None of the values below was calculated or measured; each is a machine-learned estimate of what the named method would yield. Some random noise has been added.

Here the segregation energy (negative when the best interface site is more stable than a site inside the semiconductor) for one chlorine atom in an interstitial position at the plane of contact between GdSi and Si (110) (remark: an idealized interface) is given by ML-estimated r2SCAN as -6.53 eV.
Note on the (Bi<sub>Ga</sub>–B<sub>i</sub>) defect complex in zinc-blende GaP: binding energy (energy cost of separating the pair) for neutral defects with ML-estimated HSE06 is about 1.4 eV.
ML-estimated HSE06 E_b for neutral defects (energy cost of separating the pair) for Fe on Ge's site next to S on Ge's site in diamond-cubic Ge (Fd-3m): 2.2 eV.
The table lists the ML-estimated r2SCAN+rVV10 work of separation (relaxed, with the impurity staying on whichever surface gives the lower energy) for the Ni (111)-on-tetragonal zirconia-structured ZrO$_2$ (001) interface carrying aluminum at a dose of 1.3e15 cm^-2 (remark: this method failed a lab check: a work of adhesion's change between two substrates) as about 1.67 J m⁻².
The short answer is that the ML-estimated HSE06 interstitial-to-cluster binding energy for diamond cubic Si (Fd-3m) containing one vanadium atom in an interstitial position attached to a vacant site bordered by four Sn in substitutional positions (remark: all defects neutral) is 1.66 eV.
For boron at an interstitial site at the interface that SiGe (110) forms with Mo$_3$Si (remark: an idealized interface), the ML-estimated r2SCAN bulk-to-interface segregation energy is -2.6 eV.
Turning to a vacancy with two Zn and two Si on neighbouring lattice sites in diamond-cubic germanium (remark: all defects neutral), the ML-estimated HSE06 total cluster binding energy amounts to 1.91 eV.
What does ML-estimated r2SCAN+rVV10 give for the relaxed work of separation of the CoAl (110)/Co-terminated CoSi (111) interface after the addition of 12.8 atoms/nm² of hydrogen (remark: this method has passed no lab check, and failed one on pairs that react)? 1.24 J m⁻².
In ML-estimated HSE06, the complex binding energy (neutral defects, energy cost of separating the pair) associated with the titanium–barium complex (Tiᵢ–Ba_Hf) in m-hafnium oxide is about 6.26 eV.
When arsenic substituting for Ge in the interfacial region of V$_3$Ge/Ge (110) (remark: an idealized interface) is treated with ML-estimated r2SCAN, the best-site segregation energy is about -1.8 eV.
Within ML-estimated r2SCAN, the segregation energy (dopant energy at the best interface site minus that inside the semiconductor) for a single chlorine interstitial sitting between the GdSi film and the Si (110) surface (remark: an idealized interface) comes to -6.54 eV.
We consider the Bi (0001)/Mo-terminated SrMoO$_3$ (001) interface after the addition of 10.9 atoms/nm² of phosphorus (remark: not checked against measurements), for which the ML-estimated r2SCAN work of adhesion (energy per area to part the interface into relaxed surfaces, leaving the impurity where the energy is lower) is 0.06 J m⁻².
Within the ML-estimated HSE06 approximation, the pairing energy (neutral pair from neutral constituents, isolated defects minus complex) for F_C-Sc_i in zinc-blende SiC takes the value 2.8 eV.
ML-estimated HSE06 defect-pair binding energy for single-layer WS$_2$ with a single fluorine adatom sitting right next to the Si_S substitutional defect (remark: all defects neutral): 4.22 eV.
For the Bi–Al complex (Bi_O–Al_i) in hafnon (HfSiO4), the binding energy of the complex (isolated defects minus complex) for neutral pair from neutral constituents at the ML-estimated HSE06 level of theory is 3.3 eV.
